Machine-learning estimates, not calculations

1. β-gallium(III) oxide, Cl–K defect pair (Cl_O–K_Ga): surrogate DFT-HSE06 (remark: shallow levels aren't counted) (2+/+) charge transition level above the VBM 0.37 eV
2. 3C-SiC in F-43m, Bi on Si's site next to Te on Si's site: surrogate DFT-HSE06 association energy (neutral defects, positive means attraction) -0.47 eV
3. magnesia, F–N defect pair (F_i–N_i): surrogate DFT-HSE06 association energy (neutral defects, positive means attraction) 2.55 eV
4. bixbyite In2O3 in Ia-3, Nb on In's site next to Zr on In's site: ML-DFT-HSE06 association energy ((Nb_In–Zr_In)³⁺ formed from Nb_In²⁺ + Zr_In⁺, positive means attraction) -0.56 eV
5. aluminum nitride, Ba–O defect pair (Ba_Al–O_N): ML-estimated DFT-HSE06 association energy (n-type limit, E_F = E_c, positive means attraction) 0.94 eV
6. indium(III) phosphide, Sc–Se defect pair (Sc_In–Se_P): estimated DFT-HSE06 association energy (p-type limit, E_F = E_v, positive means attraction) 0.07 eV
7. silicon, Pt–N defect pair (Pt_Si–N_i): ML-DFT-HSE06 (remark: shallow levels aren't counted) donor ionization energy (+/0) 0.8 eV
8. CuAu-I ordered InGaAs2, K–Li defect pair (K_Ga–Li_i), ordered alloy: ML-predicted DFT-HSE06 association energy ((K_Ga–Li_i)⁰ formed from K_Ga⁻ + Li_i⁺, positive means attraction) 0.58 eV